Properties predicted by machine learning for materials that may not exist.

At the ML-r2SCAN meta-GGA level, rhombohedral Y₃Al₅O₁₂ (yttrium aluminum oxide) [R-3] shows a bulk modulus of 195 GPa.